Estimates for ideal, clean interfaces

C15 YNi2(110)/rhombohedral RbSmS2(10-14) stack | estimated r²SCAN+rVV10 (remark: this method failed a lab check: work of separation) | work of separation: 1.59 J/m^2